Calculated results with some random noise added

{"formula": "zinc-blende SiC", "case": "P on Si's site next to P on Si's site", "xc": "approximate HSE06", "binding energy (positive if they attract) (P_Si(+1) + P_Si(+1) → P_Si–P_Si(+2)) [eV]": -0.75}
{"formula": "polar orthorhombic HfO2", "case": "La_Hf-Sc_Hf complex", "xc": "approximate HSE06", "remark": "the host may rearrange around La_Hf–Sc_Hf(+1); the host may rearrange around La_Hf–Sc_Hf(0)", "energy of the +1/0 transition below the conduction band bottom [eV]": 6.1}
{"formula": "α-Al2O3", "case": "C occupying one O site next to Ca occupying one Al site", "xc": "approximate HSE06", "remark": "the host may rearrange around C_O–Ca_Al(+2)", "thermodynamic charge transition level (+2/+1) from the valence band [eV]": 2.62}